ML estimates for real and hypothetical materials (not first-principles results):

ML-r²SCAN+rVV10 predicts that the lanthanum niobate (22-1) [C2/c]/indium phosphide (111)A [F-43m] interface, lattice match 4 has a minimum interfacial distance of 2.2 angstrom.

ML-HSE06, on the structure from r²SCAN+U, of the electrons alone, at long wavelengths predicts that Na4AsSbO6 (C2) has a birefringence δ of 0.15.

ML-r²SCAN+rVV10 gives Pmc21 AlInN2(010) [wurtzite (10-10)] on Ia-3 Dy2O3(110) a minimum interfacial distance of 2.1 angstrom.

ML-r2SCAN meta-GGA gives V4C2P (No. 63) a bulk modulus divided by modulus of rigidity of 2.0.

ML-r²SCAN and HSE06 predicts that Ba2CuVO6 (No. 225) has a maximum IR mode intensity of 10766 km/mol.

ML-r2SCAN meta-GGA gives LaPtZn2Al (Imm2) a cohesive energy with SOC of 3.8 eV per atom.

ML-r²SCAN+rVV10 gives C22H22Ta4TiO4 (P-1) a density-of-states mass md* for holes of 9 m_e.

ML-r2SCAN meta-GGA gives ordered MgAl1.6In2.4Ir (No. 162) a lowest bulk plasmon energy of 14 eV.

ML-r²SCAN+rVV10 predicts that MnBiTe2Br (Pnma) has a phonon free energy at 298 K of -66 meV atom⁻¹.

ML-r²SCAN with HSE06's shift gives amorphous Sb88Hf7P5 oxide (remark: a learned potential made the glass; this method failed a lab check) an optical constant n at 633 nm of 2.02.

ML-r²SCAN+U gives Y2CuAlO6 (No. 14) a net magnetic moment μ of 0.00 μB per atom.

ML-r²SCAN+U+rVV10 predicts that C2H14CuF8P2O4V2 (No. 2) has a longitudinal wave velocity of 4.1 km/s.